Surrogate-model predictions

According to surrogate r2SCAN+rVV10, a NdPt2(110)/Hf(10-11) stack has a separation work of 4.1 J m⁻².

At the surrogate r2SCAN+rVV10 level, Pnma LaScO3(100) on Fd-3m Si(100) shows a separation work of 1.59 J m⁻².

According to surrogate r2SCAN+rVV10, a TaNi3(010)/HoAs(100) stack has a separation work of 2.69 J m⁻².

At the surrogate r2SCAN+rVV10 level, a Nb3Pt(110)/BaMgF4(010) stack (remark: this method failed a lab check: work of separation) shows a separation work of 1.15 J m⁻².

At the surrogate r2SCAN+rVV10 level, a ZrIr3(110)/rhombohedral LaAlO3(10-14) stack (remark: this method failed a lab check: work of separation) shows a separation work of 2.12 J m⁻².

According to surrogate r2SCAN+rVV10, a Bi2O2Se(101)/Dy2O2Te(101) stack has a separation work of 1.48 J m⁻².

At the surrogate r2SCAN+rVV10 level, a V2GaC(0001)/Pd4Se(110) stack shows a separation work of 5.24 J m⁻².

At the surrogate r2SCAN+rVV10 level, Fm-3m Ir2P(110) on R3m BaTiO3(11-20) (remark: this method failed a lab check: work of separation) shows a separation work of 1.44 J m⁻².